{"formula": "Mg4GeSiO8", "sg": "P2", "xc": "ML-r2SCAN", "lattice contribution to the thermal conductivity at room temperature (directional average, single isotope per element, r2SCAN + BTE) [W/(m K)]": 11.6}
{"formula": "ZnInGaTe2Se2", "sg": "C2", "case": "at 300 K", "xc": "ML-r2SCAN", "phonon thermal conductivity of the isotopically pure crystal [W/(m K)]": 5.0}